Estimated by a model fitted to DFT

| formula | functional | remark | interfacial work of separation [J/m^2] |
|---|---|---|---|
| TbNiSb(110) on top of BP(110) | surrogate r2SCAN+rVV10 | - | 2.14 |
| CoPt(100) on top of BaSiN2(010) | surrogate r2SCAN+rVV10 | this method failed a lab check: work of separation | 0.94 |
| P-3m1 HfTe2(0001) on Fm-3m Rb2TeCl6(111) | surrogate r2SCAN+rVV10 | this method failed a lab check: work of separation | 0.21 |
| GaGeTe(0001) on top of Ba2ZnSb2(110) | surrogate r2SCAN+rVV10 | - | 0.31 |